Output of a DFT surrogate (not simulated directly):

With ML-DFT-r2SCAN, we obtain for the (150) surface of Hf4CuC2 (space group Cmcm) a work function of 3.65 eV.